Surrogate-model predictions

| Compound | Space group | Case | Functional | Remark | Result |
|---|---|---|---|---|---|
| α-Al2O3 | - | Fe_Al-Li_Al complex | ML-HSE06 | shallow levels aren't counted | depth of the +2/+1 level below the CBM 7.75 eV |
| 4H-SiC | P63mc | B_C substitution paired with interstitial Cu | estimated HSE06 | - | association energy for B_C(-1) + Cu_i(+1) → B_C–Cu_i(0) 1.19 eV |
| BN | F-43m | interstitial Cu next to interstitial Li | surrogate HSE06 | shallow levels aren't counted | (+2/0) level measured from the valence band maximum 3.73 eV |
| wurtzite GaN | P63mc | W occupying one Ga site paired with the Li-on-Ga substitution at nearest-neighbour distance | surrogate HSE06 | - | binding energy with the Fermi level at mid-gap 2.67 eV |
| hexagonal La2O3 | P-3m1 | Zn on the La sublattice as a nearest neighbour of P substituting for La | ML-predicted HSE06 | - | stabilization energy of the pair in P_La(0) + Zn_La(-1) → P_La–Zn_La(-1) 0.62 eV |
| rutile SnO2 | - | C on O's site next to interstitial Cl | surrogate HSE06 | shallow levels aren't counted | ε(+1/0) referenced to the valence band edge 2.38 eV |
| ZrO2 | - | mobile interstitial Ge [+4], tetragonal | surrogate r2SCAN | - | migration barrier 2.26 eV |
| ferroelectric orthorhombic HfO2 | - | N_O-P_O complex | ML-HSE06 | shallow levels aren't counted | ε(0/-2) referenced to the valence band edge 3.32 eV |
| wurtzite AlN | - | Na interstitial adjacent to one As atom in place of a host N atom | estimated HSE06 | - | binding energy for As_N(0) + Na_i(+1) → As_N–Na_i(+1) 0.22 eV |
| diamond | - | O on the C sublattice as a nearest neighbour of a single Cr atom replacing C | surrogate HSE06 | - | pair binding energy (Cr_C(0) + O_C(0) → Cr_C–O_C(0)) 4.43 eV |
| Hf0.5Zr0.5O2 in hafnia's polar orthorhombic form, with Hf and Zr in alternate (001) planes | - | first-neighbour pair formed by substitutional Al on the Zr site and W at a site normally held by Zr | ML-estimated HSE06 | shallow levels aren't counted | (-2/-4) level measured from the valence band maximum 5.13 eV |
| diamond cubic Si | Fd-3m | Au at a site normally held by Si as a nearest neighbour of Ru occupying one Si site | estimated HSE06 | shallow levels aren't counted | thermodynamic charge transition level (0/-1) from the valence band 0.93 eV |
| wurtzite ZnO | P63mc | Li substituting for Zn immediately neighbouring the Zn_O substitutional defect | ML-estimated HSE06 | shallow levels aren't counted | +3/+1 charge-state transition energy above the VBM 1.65 eV |
| bixbyite In2O3 | - | Te substituting for O adjacent to Fe at an interstitial site | estimated HSE06 | shallow levels aren't counted | thermodynamic +1/0 level above the valence band 2.52 eV |
| rhombohedral LaAlO3 | R-3c | H_i interstitial beside a zirconium atom occupying a lanthanum site | ML-predicted HSE06 | - | binding energy (positive if they attract) (between neutral defects) 2.4 eV |
| 2H-MoS2 | P63/mmc | Si on Mo's site next to interstitial Cl | ML-estimated HSE06 | shallow levels aren't counted | distance of the 0/-1 level below the conduction band 1.17 eV |
| beta-Ga2O3 | C2/m | Al on Ga's site next to interstitial Na | estimated HSE06 | - | complex binding energy with E_F at the host's own trapped hole's level 0.03 eV |
| MgO | - | +5 state of P atom at an interstitial site, rock-salt | ML-estimated HSE06 | - | activation energy for migration 3.2 eV |
| CuAu-I ordered InGaAs2 | P-4m2 | copper at a gallium site next to a S_As substitution, an ordered alloy | ML-HSE06 | - | complex binding energy for total charge 0 0.68 eV |
| zinc-blende GaSb | F-43m | Ag on Ga's site next to interstitial C | ML-HSE06 | shallow levels aren't counted | E_C − ε(0/-2) 0.25 eV |
| zinc-blende GaAs | F-43m | first-neighbour pair formed by the Hf-on-Ga substitution and interstitial N | ML-estimated HSE06 | - | binding energy for Hf_Ga(+1) + N_i(-1) → Hf_Ga–N_i(0) 0.93 eV |
| germanium | - | As on Ge's site next to H on Ge's site | surrogate HSE06 | - | binding energy (positive if they attract) (As_Ge(+1) + H_Ge(-3) → As_Ge–H_Ge(-2)) 0.86 eV |
| rhombohedral LiTaO3 | - | Sn in interstitial configuration in the +4 charge state | ML-r2SCAN | - | migration barrier 3.12 eV |
| 2H-WSe2 | P63/mmc | Mo in place of one W atom beside F in place of one Se atom | surrogate HSE06 | - | binding energy for all-neutral constituents 0.11 eV |